Surrogate-model predictions

zinc-blende GaP, In on Ga's site next to interstitial Mn
functional: ML-predicted HSE06
remark: shallow levels aren't counted
transition level for +1/0 relative to the VBM: 1.27 eV

4H-SiC, fluorine replacing a carbon atom beside an aluminum atom occupying a carbon site
functional: estimated HSE06
remark: shallow levels aren't counted
E_C − ε(+1/0): 1.68 eV

zircon (ZrSiO4), Ca on Si's site next to Mg on Zr's site
functional: surrogate HSE06
remark: shallow levels aren't counted
transition level above valence band (0/-1): 1.41 eV

ZnTe (F-43m), Hf migration by the interstitial mechanism, zinc-blende, charge 0
functional: ML-r2SCAN
migration barrier: 1.14 eV

Hf0.5Zr0.5O2 in hafnia's polar orthorhombic form, with Hf and Zr in alternate (001) planes, Ta_Hf-W_Hf pair
functional: ML-predicted HSE06
remark: shallow levels aren't counted
E(-1/-2) − E_VBM: 4.9 eV

wurtzite AlN, Ca atom occupying an Al site next to Si in place of one N atom
functional: ML-HSE06
binding energy, neutral complex from neutral partners: 2.03 eV

tetragonal SrTiO3, complex of Al substituting for Ti and N at an O site
functional: ML-predicted HSE06
remark: shallow levels aren't counted
+6/+4 ionization level above the VBM: 0.65 eV

α-Al2O3, zinc atom occupying an aluminum site next to a sodium interstitial
functional: ML-estimated HSE06
association energy for Zn_Al(-1) + Na_i(-1) → Zn_Al–Na_i(-2): 0.45 eV

InGaZnO4 (P2/m), nearest-neighbor pair of a Si_Ga substitution and Nb in place of one Zn atom, an ordered alloy
functional: ML-predicted HSE06
remark: shallow levels aren't counted
energy of the +3/+2 transition above the valence band top: 2.32 eV

rutile SnO2 (P42/mnm), Lu replacing a Sn atom next to substitutional Na on the Sn sublattice
functional: surrogate HSE06
pair binding energy at total charge +1: 1.55 eV

rhombohedral LaAlO3, interstitial Se atom [+2]
functional: estimated r2SCAN
long-range migration barrier: 1.57 eV

cubic Y2O3 (Ia-3), Li substituting for Y next to Li in place of one Y atom
functional: estimated HSE06
reaction energy gain for Li_Y(0) + Li_Y(+1) → Li_Y–Li_Y(+1): 1.61 eV